Approximate values: calculated results with some random noise added.

The approximate r2SCAN+rVV10 with HSE06 band edges prediction for the valence offset (film less substrate) of a film of trigonal BiPO4 (0001) on hexagonal BN (0001) is -1.40 eV.
If you need the binding energy (positive if they attract) (between neutral defects) for the Y_Zr–Ge_Zr center in baddeleyite (ZrO2), approximate hybrid DFT (HSE06) gives 0.97 eV.
We report the approximate DFT (r2SCAN) segregation energy (from the interior of Ge) for Sb substituting for Ge or Si at the Ge/Si(001) heterointerface (at a coverage of 1.69 × 10¹⁴ atoms cm⁻²) as about -0.24 eV.
What does approximate r2SCAN+rVV10 with HSE06 band edges give for the hole barrier from the lower sheet into the upper of the HfSeS/PtSSe vdW heterojunction (remark: this method failed a lab check: barrier for holes)? about 0.16 eV.
Question: For the Si_Hf–C_O center in o-HfO2 (Pca21, no. 29), what is the lowest energy found relative to the nearest pair (charge -2, 4.0 Å apart) in approximate DFT (r2SCAN)? Answer: 0.99 eV.
The table lists the approximate hybrid DFT (HSE06) binding energy (positive if they attract) (Fermi level at the valence band's top) for the Zn_Ga–Ga_Sb center in zinc-blende GaSb (F-43m, no. 216) (remark: Ga_Sb(0) may not be converged) as 0.5 eV.
Checked the approximate DFT (r2SCAN) segregation energy (from the interior of Ge) for Na as an interstitial at the interface of GaAs on Ge(001) (1.55×10¹⁴ per cm²) and got about -0.05 eV.
The approximate hybrid DFT (HSE06) binding energy (positive if they attract) (between neutral defects) for the F_i–Sn_Si center in alpha-quartz SiO2 (P3221, no. 154) (remark: Sn_Si–F_i can rearrange into a lower defect; F_i can rearrange into a lower defect) is about -0.05 eV.
For the work of separation of a film of hexagonal LaGa2 (10-11) on hexagonal BaAgP (10-12) (remark: this method failed a lab check: work of separation), approximate r2SCAN+rVV10 yields about 1.7 J/m².
